Estimates for ideal, clean interfaces

At the surrogate r²SCAN+rVV10 level, LiBr(100) (Fm-3m) on top of BaWO$_4$(001) (I4$_1$/a) shows a work of separation of 0.7 J/m².
According to surrogate r²SCAN+rVV10, Hf(10-11) (P6$_3$/mmc) on top of Pt(111) (Fm-3m) has a work of separation of 5.8 J/m².